* single-layer BiOCl contacted by Pb(110): ML-r2SCAN+rVV10 unrelaxed W_sep 0.28 J m-2
* monolayer PtS2 on Pt3Sn(111): ML-r2SCAN+rVV10 unrelaxed W_sep 1.21 J m-2